Approximate values: calculated results with some random noise added.

Q: What is the approximate HSE06 association energy (positive means attraction) for neutral defects for a vacancy of O next to a vacancy of Si in α-quartz SiO2 (P3221)? A: 5.31 eV.
In approximate r2SCAN, the E_seg per defect associated with a (21-30) grain boundary in Ru with C in hole 1, in a 2-fold cell is -1.10 eV.
Note on a defect pair of a B substitutional on C and a native C interstitial in 4H-SiC (remark: B_C–C_i(+1) has rearranged away from the named sites): metastable ε(+/0) − Ev with approximate r2SCAN is about 2.2 eV.
The short answer is that the approximate r2SCAN+rVV10 with HSE06 band edges conduction band offset ΔEc (positive if lower in Bi₂Al₄O₉) for Rb₃AuO(110)/Bi₂Al₄O₉(010) is about -0.92 eV.
In the approximate r2SCAN description of the Ge–vacancy pair moving on the B sublattice in zinc-blende BAs (-2 charge state), the 3D migration energy barrier Em is about 4.07 eV.
In this work, the metastable ε(7+/6+) − Ev for Nb on Hf's site next to S on O's site in monoclinic HfO2 (P21/c) (remark: Nb_Hf–S_O(+7) may not be converged; a level of Nb_Hf–S_O may be missing) at the approximate r2SCAN level is 0.48 eV.
For a defect pair of an O substitutional on P and a Sn substitutional on In in zinc-blende InP, we find the approximate r2SCAN metastable ε(2+/+) − Ev to be 0.31 eV.
Approximate r2SCAN barrier to migration along the (0 0 1) plane for migration of the Be interstitial in rhombohedral LiTaO₃ (+2 charge state): 0.37 eV.
For reference, the approximate r2SCAN migration barrier ΔEm in all three dimensions (upper limit) for the Sn–vacancy pair moving on the Hf sublattice in polar orthorhombic HfO₂ (-4 charge state) (remark: The r2SCAN search in the smaller supercell gave a path whose top lies 0.5 eV above this path's highest saddle in that same cell; The r2SCAN search in 96 sites also met a path whose top is at only about 2.2 eV) is 3.7 eV.
What does approximate r2SCAN give for the ε(+/-) − Ev of a defect pair of an O-site vacancy and an interstitial H atom in polar orthorhombic HfO₂ (Pca2₁, No. 29) (remark: the atom fills the vacancy)? about 4.43 eV.
Result for C on O's site next to a vacancy of O in alpha-Al2O3 (R-3c) (remark: the host may rearrange around C_O–v_O(-2)), approximate r2SCAN level, ε(-/2-) − Ev: about 4.5 eV.
Turning to a defect pair of an Ag substitutional on Zn and a Na substitutional on Zn in B4 ZnO (remark: a level of Na_Zn may be missing), the approximate HSE06 association energy (positive means attraction) for neutral defects amounts to 0.50 eV.
Modelling P for Si in plane 5 (site 1, with 4 Si as neighbours) at a contact of amorphous Ti0.50Si0.50 on Si, sample 17 with approximate r2SCAN (VASP, unrelaxed), one finds that the ΦBn shift is about -1.06 eV.
